Learned estimates of DFT results for real and hypothetical materials (not first-principles results):

ML-r2SCAN with HSE06 band edges run on Ru1 Si1 [#198], point defect Na_{i}, under the most favorable growth conditions for the defect (remark: further charges may be stable) finished: E_form (EF at midgap) = 5.95 eV
ML-r2SCAN with HSE06 band edges run on Pb3O4 [P42/mbc], P on O's site, in the growth that favours it most (remark: further charges may be stable) finished: E_form (EF at midgap) = 6.15 eV
an ML model of the study of a defect (r2SCAN+rVV10, against HSE06's band edges) run on Al2BiP [I-42d], interstitial K (remark: further charges may be stable) finished: ΔHf of the defect at EF = E_VBM + Eg/2 in its most favorable growth limit = 3.11 eV
ML-r2SCAN+rVV10 with HSE06 band edges run on Ge1 K3 P1 Se7 [#2], point defect V_{Ge}, under the most favorable growth conditions for the defect (remark: further charges may be stable) finished: E_form (EF at midgap) = 1.05 eV
an ML model of the study of a defect (r2SCAN, against HSE06's band edges) run on Ca5 Ga6 O14 [#36], point defect Zn_{Ga} (remark: further charges may be stable) finished: ΔHf of the defect at EF = E_VBM + Eg/2 in its most favorable growth limit = 0.92 eV
ML-r2SCAN+rVV10 with HSE06 band edges run on Ca1 Ge1 S2 [#160], point defect N_{S}, under the most favorable growth conditions for the defect (remark: further charges may be stable) finished: E_form (EF at midgap) = 1.84 eV
ML-r2SCAN with HSE06 band edges run on F2 La2 O1 Se1 [#166], point defect H_{i}, under the most favorable growth conditions for the defect (remark: further charges may be stable) finished: E_form (EF at midgap) = 1.34 eV
an ML model of the study of a defect (r2SCAN, against HSE06's band edges) run on O4 Ta1 Y1 [#88], point defect Cu_{i} (remark: further charges may be stable) finished: ΔHf of the defect at EF = E_VBM + Eg/2 in its most favorable growth limit = 2.68 eV
ML-r2SCAN with HSE06 band edges run on Hf2Al3O10 [P-1], N on O's site, in the growth that favours it most (remark: further charges may be stable) finished: E_form (EF at midgap) = 3.55 eV
ML-r2SCAN with HSE06 band edges run on Hf1 O6 Pb2 [#136], point defect N_{O}, under the most favorable growth conditions for the defect (remark: further charges may be stable) finished: E_form (EF at midgap) = 4.42 eV
ML-r2SCAN+rVV10 with HSE06 band edges run on Cd2 Se1 Te2 Zn1 [#36], point defect P_{Se}, under the most favorable growth conditions for the defect (remark: further charges may be stable) finished: E_form (EF at midgap) = 0.36 eV
ML-r2SCAN with HSE06 band edges run on thortveitite-type In2Si2O7, point defect Sn_{In}, under the most favorable growth conditions for the defect (remark: further charges may be stable) finished: E_form (EF at midgap) = -0.66 eV
an ML model of the study of a defect (r2SCAN+rVV10, against HSE06's band edges) run on Cd3ZnTe4 [I-42m], Sb on Te's site (remark: further charges may be stable) finished: ΔHf of the defect at EF = E_VBM + Eg/2 in its most favorable growth limit = 0.61 eV
ML-r2SCAN with HSE06 band edges run on BaSr3F8 [Pm-3m], Pt on Sr's site, in the growth that favours it most (remark: further charges may be stable) finished: E_form (EF at midgap) = 1.67 eV
ML-r2SCAN+rVV10 with HSE06 band edges run on ZnSnSbAs [Cc], Ni on Zn's site, in the growth that favours it most (remark: further charges may be stable) finished: E_form (EF at midgap) = 1.26 eV
an ML model of the study of a defect (r2SCAN, against HSE06's band edges) run on C13H9NO6 [P-1], interstitial Si (remark: further charges may be stable) finished: ΔHf of the defect at EF = E_VBM + Eg/2 in its most favorable growth limit = 5.14 eV
ML-r2SCAN with HSE06 band edges run on Ge1 O6 S2 [#14], point defect As_{Ge}, under the most favorable growth conditions for the defect (remark: further charges may be stable) finished: E_form (EF at midgap) = 1.45 eV
ML-r2SCAN+rVV10 with HSE06 band edges run on Bi2 Te3 [#62], point defect V_{Te}, under the most favorable growth conditions for the defect (remark: further charges may be stable) finished: E_form (EF at midgap) = 0.73 eV
an ML model of the study of a defect (r2SCAN+rVV10, against HSE06's band edges) run on S2 Sn1 [#186], point defect N_{Sn} (remark: further charges may be stable) finished: ΔHf of the defect at EF = E_VBM + Eg/2 in its most favorable growth limit = 3.26 eV
ML-r2SCAN with HSE06 band edges run on Ag2 Cd1 S4 Ti1 [#31], point defect Mg_{Ag}, under the most favorable growth conditions for the defect (remark: further charges may be stable) finished: E_form (EF at midgap) = 0.56 eV
ML-r2SCAN with HSE06 band edges run on SrSO4 [Pnma], interstitial Cu, in the growth that favours it most (remark: further charges may be stable) finished: E_form (EF at midgap) = 2.95 eV
an ML model of the study of a defect (r2SCAN, against HSE06's band edges) run on As8 Mg3 Si6 [#212], point defect H_{i} (remark: further charges may be stable) finished: ΔHf of the defect at EF = E_VBM + Eg/2 in its most favorable growth limit = 1.39 eV
an ML model of the study of a defect (r2SCAN+rVV10, against HSE06's band edges) run on Al7 Te10 [#155], point defect Cl_{Te} (remark: further charges may be stable) finished: ΔHf of the defect at EF = E_VBM + Eg/2 in its most favorable growth limit = 0.94 eV
ML-r2SCAN+rVV10 with HSE06 band edges run on Al1 Sb1 Se4 [#23], point defect V_{Sb}, under the most favorable growth conditions for the defect (remark: further charges may be stable) finished: E_form (EF at midgap) = 1.58 eV
an ML model of the study of a defect (r2SCAN, against HSE06's band edges) run on B2 Li4 O5 [#15], point defect Rh_{Li} (remark: further charges may be stable) finished: ΔHf of the defect at EF = E_VBM + Eg/2 in its most favorable growth limit = 2.99 eV
ML-r2SCAN+rVV10 with HSE06 band edges run on Cd3BeS4 [P-43m], S on Cd's site, in the growth that favours it most (remark: further charges may be stable) finished: E_form (EF at midgap) = 1.82 eV
ML-r2SCAN with HSE06 band edges run on CsK2YPbF8 [P212121], F vacancy, in the growth that favours it most (remark: further charges may be stable) finished: E_form (EF at midgap) = 0.53 eV
ML-r2SCAN with HSE06 band edges run on Ag2 Al3 As2 Co1 S4 [#162], point defect Fe_{i}, under the most favorable growth conditions for the defect (remark: further charges may be stable) finished: E_form (EF at midgap) = 2.04 eV
ML-r2SCAN with HSE06 band edges run on Ni1 O5 Sn2 [#63], point defect In_{Ni}, under the most favorable growth conditions for the defect (remark: further charges may be stable) finished: E_form (EF at midgap) = -0.65 eV
ML-r2SCAN+rVV10 with HSE06 band edges run on Ba1 Ca4 Cd1 O4 S4 Sn2 [#2], point defect Al_{Sn}, under the most favorable growth conditions for the defect (remark: further charges may be stable) finished: E_form (EF at midgap) = 2.33 eV
ML-r2SCAN with HSE06 band edges run on Be3 O6 Te1 [#148], point defect O_{Te}, under the most favorable growth conditions for the defect (remark: further charges may be stable) finished: E_form (EF at midgap) = 8.12 eV
ML-r2SCAN with HSE06 band edges run on In1 N1 [#216], point defect V_{N}, under the most favorable growth conditions for the defect (remark: further charges may be stable) finished: E_form (EF at midgap) = -0.05 eV